Estimated by a model fitted to DFT

| formula | symmetry | case | theory | result |
|---|---|---|---|---|
| ZnSe | F-43m | -2 state of vacancy-mediated Ti_Zn (V_Zn partner), zinc-blende | ML-r2SCAN | migration barrier 1.55 eV |
| zinc-blende GaSb | - | Li atom occupying a Ga site paired with a Sb vacancy | ML-predicted HSE06 | binding energy (positive if they attract) (Li_Ga(-2) + v_Sb(+1) + 2 h⁺ → Li_Ga–v_Sb(+1)) 1.11 eV |